Within ML-r²SCAN, TcMoSc5C7 in Amm2, orthorhombic is found to have a compression modulus of 182 GPa.
Mg2Sc3Ge2N4 in C2 was studied in ML-r²SCAN, where its estimated bandgap equals 0.00 eV.
Within ML-r2SCAN with hybrid band edges, a-Si0.8Sm0.2O1.9 on a Si substrate (remark: a learned potential made the glass; this method failed a lab check; 4f levels left out) is found to have a conduction band offset (Si0.8Sm0.2O1.9 minus Si) of 2.54 eV.
Within ML-r²SCAN, Y4GeSe3 in P2/c, monoclinic is found to have a shear modulus of elasticity of 48.5 GPa.
Within ML-r2SCAN with HSE06 band edges, B incorporated on the N sublattice (B_N) in Al3YN4 in Cm, monoclinic (remark: further charges may be stable) is found to have an acceptor ionization energy (-/0) of 2.21 eV.
Within ML-HSE06, Li incorporated on the Zn sublattice (Li_Zn) in GaZn2CuSe4 in I-42m, tetragonal (remark: further charges may be stable) is found to have an acceptor ionization energy (-/0) of 0.06 eV.
the hexagonal InN(11-20)/tetragonal MgF2(100) heterointerface was studied in ML-r2SCAN+rVV10 with HSE06 band edges, where its ΔE_v (InN relative to MgF2) equals 4.67 eV.
Within ML-r2SCAN+rVV10, C20H20CuBr10O8 in P-1, triclinic is found to have a valence-band hole effective mass of 14.3 m0.
the (01-18) Ga10Ba7 surface in R-3m, rhombohedral was studied in ML-r²SCAN, where its work function φ equals 2.41 eV.
FeMg3Si4O12 in Pm, monoclinic was studied in ML-r2SCAN+U, where its shear modulus of elasticity equals 85 GPa.
In2Al2La in Imma, orthorhombic was studied in ML-r²SCAN, where its ħω_p equals 4.46 eV.
Within ML-r2SCAN+rVV10 with HSE06 band edges, Cmcm VB(010) on Pmc21 AlGaN2(010) [wurtzite (10-10)] (remark: this method failed a lab check) is found to have an electron injection barrier of 1.71 eV.
Within ML-r2SCAN+rVV10 with HSE06 band edges, F incorporated on the O sublattice (F_O) in Bi2O5Se in Aem2, orthorhombic (in the growth that favours it most) (remark: further charges may be stable) is found to have a midgap formation energy of 0.33 eV.
Within ML-r2SCAN+rVV10, As26H24N2CsO2S4 in P-1, triclinic is found to have an electron effective mass of 3.0 m0.
Within ML-r2SCAN, with HSE06's ε∞, PrCaO2 in P2_1, monoclinic is found to have a static k value of 22.4.
O diffusion via vacancies in ScYO3 in Ibca, orthorhombic (ion charge: -2, path: the easiest) was studied in ML-r2SCAN on a learned potential's paths, where its diffusion energy barrier equals 0.85 eV.
the a-ZrO2–Mg3Mn interface was studied in ML-r²SCAN (remark: a learned potential made the glass), where its unrelaxed work of separation equals 1.93 J/m^2.
Within ML-r2SCAN+rVV10, a film of cubic ScPdSb(100) on cubic Si(100) (remark: this method failed a lab check) is found to have an interface separation energy of 1.88 J/m^2.
Within ML-r2SCAN+rVV10 with HSE06 band edges, N incorporated on the S sublattice (N_S) in InBiBa2S5 in Cmc2_1, orthorhombic (remark: further charges may be stable) is found to have an acceptor ionization energy (-/0) of 0.53 eV.
Within ML-r2SCAN+rVV10, a two-layer TaCoTe4 slab (remark: this method failed a lab check) is found to have a separation work of 0.357 J/m^2.
Within ML-r2SCANh, Ca9Ga2SbMo15O36 in P1 is found to have an electronic contribution to the dielectric constant of 4.75.
Within ML-r²SCAN, YP in Fm-3m, cubic is found to have an estimated bandgap of 0.00 eV.
Within ML-r2SCAN+rVV10, amorphous gallium-selenium (37 at.% Ga and 63 at.% Se) (remark: a learned potential made the glass) is found to have an energy of formation from the elements of -0.54 eV atom⁻¹.
Within ML-r2SCAN+rVV10, TiS3 monolayer in contact with NbN(100) is found to have an unrelaxed work of separation W_sep of 2.42 J/m^2.